Properties predicted by machine learning for materials that may not exist (not first-principles results)

Formula  Symmetry  System  Theory  Result
SrH2P2O7  C2/c  (112) surface  ML-r²SCAN+rVV10  specific surface energy 0.56 J/m2
tetragonal CaMgGa2  P4/mmm  -  ML-DFT-r2SCAN  bare plasma frequency ω_pl 7.00 eV
monoclinic GeRuTe  Cm  -  ML-DFT-r2SCAN  shear modulus μ 81 GPa
monoclinic KYBeF6  P21/m  -  ML-DFT-r2SCAN  predicted VBM–CBM gap 7.71 eV